Machine-learning estimates, not calculations

film of triclinic CaGe2O5(100) on tetragonal CuInS2(103); ML-estimated r2SCAN+rVV10; work per unit area to separate the interface into two free surfaces 0.72 J/m^2
film of tetragonal Y2BiO2(101) on WC-type ZrTe(11-20); ML-estimated r2SCAN+rVV10; work per unit area to separate the interface into two free surfaces 1.28 J/m^2
film of hexagonal TiB2(0001) on Cu3Au-type HfIr3(110); ML-estimated r2SCAN+rVV10; work per unit area to separate the interface into two free surfaces 6.42 J/m^2
Pna21 BiInO3(010) on Cmc21 BaZnF4(010); ML-estimated r2SCAN+rVV10; work per unit area to separate the interface into two free surfaces 0.8 J/m^2
film of tetragonal TiAl3(112) on tetragonal Sn(101); ML-estimated r2SCAN+rVV10; work per unit area to separate the interface into two free surfaces 1.67 J/m^2
film of scheelite ZrGeO4(112) on tetragonal BaS3(100); ML-estimated r2SCAN+rVV10; work per unit area to separate the interface into two free surfaces 0.69 J/m^2
film of orthorhombic CsS(011) on rhombohedral RbHoSe2(10-14); ML-estimated r2SCAN+rVV10; work per unit area to separate the interface into two free surfaces 0.3 J/m^2
film of cubic YB12(110) on cubic YIr2(110); ML-estimated r2SCAN+rVV10; work per unit area to separate the interface into two free surfaces 4.68 J/m^2
P63/mmc Re(10-10) on Fm-3m YB12(100); ML-estimated r2SCAN+rVV10; work per unit area to separate the interface into two free surfaces 5 J/m^2
Fm-3m Pd(111) on P42/mnm MnO2(110); ML-estimated r2SCAN+rVV10 (remark: this method failed a lab check: work of separation); work per unit area to separate the interface into two free surfaces 1.71 J/m^2
film of body-centered cubic Li(100) on tetragonal Mn2Au(110); ML-estimated r2SCAN+rVV10; work per unit area to separate the interface into two free surfaces 1.81 J/m^2
Cmcm BaCu4S3(010) on Fm-3m NaCl(100); ML-estimated r2SCAN+rVV10; work per unit area to separate the interface into two free surfaces 0.38 J/m^2
Os(0001) coating on CoSi2(110); ML-estimated r2SCAN+rVV10 (remark: this method has passed no lab check, and failed one on pairs that react); reversible work per unit area to separate the interface into two free surfaces 4.51 J/m^2
film of tetragonal Ba3TiS5(001) on cubic GaSb(100); ML-estimated r2SCAN+rVV10; work per unit area to separate the interface into two free surfaces 0.9 J/m^2
film of B2 NdZn(100) on cubic CsF(100); ML-estimated r2SCAN+rVV10 (remark: this method failed a lab check: work of separation); work per unit area to separate the interface into two free surfaces 0.61 J/m^2
P6/mmm VB2(10-11) on Fm-3m Co2FeAl(100); ML-estimated r2SCAN+rVV10; work per unit area to separate the interface into two free surfaces 4.24 J/m^2
film of orthorhombic Ir2Si(100) on tetragonal PtS(110); ML-estimated r2SCAN+rVV10 (remark: this method failed a lab check: work of separation); work per unit area to separate the interface into two free surfaces 2.77 J/m^2
film of trigonal Sb2Te(0001) on cubic Si(111); ML-estimated r2SCAN+rVV10 (remark: this method failed a lab check: work of separation); work per unit area to separate the interface into two free surfaces 1.23 J/m^2
film of cubic LuRh2(111) on cubic PdCu3(100); ML-estimated r2SCAN+rVV10; work per unit area to separate the interface into two free surfaces 3.7 J/m^2
film of NaCl-type ThP(100) on hexagonal Ti(0001); ML-estimated r2SCAN+rVV10; work per unit area to separate the interface into two free surfaces 2.73 J/m^2
film of face-centered cubic Pt(111) on CsCl-type HoRh(110); ML-estimated r2SCAN+rVV10; work per unit area to separate the interface into two free surfaces 4.13 J/m^2
film of CsCl-type TiRe(110) on cubic TaN(100); ML-estimated r2SCAN+rVV10; work per unit area to separate the interface into two free surfaces 4.09 J/m^2
film of orthorhombic As2O5(100) on orthorhombic Ba2In2O5(100); ML-estimated r2SCAN+rVV10; work per unit area to separate the interface into two free surfaces 2.74 J/m^2
Rh(001) on VSi-ended V3Si(001) (A15 structure); ML-estimated r2SCAN+rVV10 (remark: this method has passed no lab check, and failed one on pairs that react); reversible work per unit area to separate the interface into two free surfaces 5.82 J/m^2
film of face-centered cubic Pt(110) on tetragonal Sm2O2Te(101); ML-estimated r2SCAN+rVV10 (remark: this method failed a lab check: work of separation); work per unit area to separate the interface into two free surfaces 2.02 J/m^2
film of cubic HfW2(110) on cubic TiN(100); ML-estimated r2SCAN+rVV10; work per unit area to separate the interface into two free surfaces 3.18 J/m^2
P21/m MoTe2(001) on Pbcn V2C(110); ML-estimated r2SCAN+rVV10; work per unit area to separate the interface into two free surfaces 2.09 J/m^2
film of hexagonal NiSb(0001) on cubic HfB12(111); ML-estimated r2SCAN+rVV10; work per unit area to separate the interface into two free surfaces 3.92 J/m^2
film of α-Co2Si(100) on tetragonal Mo5Ge3(100); ML-estimated r2SCAN+rVV10; work per unit area to separate the interface into two free surfaces 4.01 J/m^2
CuPd(110) coating on Ti-terminated Ti3SiC2(0001); ML-estimated r2SCAN+rVV10 (remark: this method has passed no lab check, and failed one on pairs that react); reversible work per unit area to separate the interface into two free surfaces 4.73 J/m^2
film of CuAu-I-type MnPt(101) on L12 TmIn3(111); ML-estimated r2SCAN+rVV10; work per unit area to separate the interface into two free surfaces 2.57 J/m^2
Li(110) coating on C54-type TiSi2(111); ML-estimated r2SCAN+rVV10 (remark: this method has passed no lab check, and failed one on pairs that react); reversible work per unit area to separate the interface into two free surfaces 1.78 J/m^2